Neural-network predictions (not calculations).

SbSc2RhO6 [R3, rhombohedral], at 300 K
functional: ML-r2SCAN
κ_L (isotopically pure): 7.8 W/(m·K)

SrTe2 [I4/mcm, tetragonal]
functional: ML-r2SCAN
lattice contribution to the thermal conductivity at 300 K (directional average, single isotope per element, r2SCAN + BTE): 1.87 W/(m·K)

Mg3In2S6 [C2/m, monoclinic], at 300 K
functional: ML-r2SCAN
κ_L (isotopically pure): 2.13 W/(m·K)

Au6ZrWS8 [F-43m], at 300 K
functional: ML-r2SCAN
κ_L (isotopically pure): 0.69 W/(m·K)

double perovskite Ca2InNbO6, at 300 K
functional: ML-r2SCAN
κ_L (isotopically pure): 4.5 W/(m·K)

ScIn2AlO6 [R3], at 300 K
functional: ML-r2SCAN
κ_L (isotopically pure): 10.8 W/(m·K)

BiAuMo2O8 [C2/m, monoclinic]
functional: ML-r2SCAN
lattice contribution to the thermal conductivity at 300 K (directional average, single isotope per element, r2SCAN + BTE): 1.25 W/(m·K)

Ti2VO6 [C2/m, monoclinic], at 300 K
functional: ML-r2SCAN+U
κ_L (isotopically pure): 6.0 W/(m·K)

NaSn4Br15 [P-1, triclinic], at 300 K
functional: ML-r2SCAN+rVV10
κ_L (isotopically pure): 0.303 W/(m·K)

Y3SbS6 [R3, rhombohedral]
functional: ML-r2SCAN
lattice contribution to the thermal conductivity at 300 K (directional average, single isotope per element, r2SCAN + BTE): 1.95 W/(m·K)

Ba2Ca15Fe7H48 [P1, triclinic], at 300 K
functional: ML-r2SCAN
κ_L (isotopically pure): 4.2 W/(m·K)

Mg3PN [Pnma, orthorhombic], at 300 K
functional: ML-r2SCAN
κ_L (isotopically pure): 5.5 W/(m·K)

RbSn3As3 [Pnma, orthorhombic], at 300 K
functional: ML-r2SCAN
κ_L (isotopically pure): 1.40 W/(m·K)

BaLaAgTe3 [Pnma, orthorhombic]
functional: ML-r2SCAN
lattice contribution to the thermal conductivity at 300 K (directional average, single isotope per element, r2SCAN + BTE): 0.94 W/(m·K)

SnTe2 [I-42d]
functional: ML-r2SCAN+rVV10
lattice contribution to the thermal conductivity at 300 K (directional average, single isotope per element, r2SCAN + BTE): 0.90 W/(m·K)

Na2In2Te3Se [C2], at 300 K
functional: ML-r2SCAN+rVV10
κ_L (isotopically pure): 0.80 W/(m·K)

CuGaPbS4 [I-4], at 300 K
functional: ML-r2SCAN
κ_L (isotopically pure): 4.5 W/(m·K)

Ga4GeSb2Se [I-4], temperature: 300
functional: ML-r2SCAN+rVV10
lattice contribution to the thermal conductivity at 300 K (directional average, single isotope per element, r2SCAN + BTE): 10.6 W/(m·K)

Ba2AlTaO6 [Fm-3m, cubic], temperature: 300
functional: ML-r2SCAN
lattice contribution to the thermal conductivity at 300 K (directional average, single isotope per element, r2SCAN + BTE): 9.7 W/(m·K)

Mg4CaO5 [R-3m, rhombohedral], temperature: 300
functional: ML-r2SCAN
lattice contribution to the thermal conductivity at 300 K (directional average, single isotope per element, r2SCAN + BTE): 15.4 W/(m·K)

BaBiO2I [Amm2, orthorhombic], at 300 K
functional: ML-r2SCAN
κ_L (isotopically pure): 2.38 W/(m·K)

SrAl2SnAs4 [I-42m, tetragonal]
functional: ML-r2SCAN+rVV10
lattice contribution to the thermal conductivity at 300 K (directional average, single isotope per element, r2SCAN + BTE): 2.73 W/(m·K)

CaHf(BO3)2 [R-3, rhombohedral], temperature: 300
functional: ML-r2SCAN
lattice contribution to the thermal conductivity at 300 K (directional average, single isotope per element, r2SCAN + BTE): 7.3 W/(m·K)

CdZnSi2Sb4 [I-4, tetragonal]
functional: ML-r2SCAN
lattice contribution to the thermal conductivity at 300 K (directional average, single isotope per element, r2SCAN + BTE): 9.8 W/(m·K)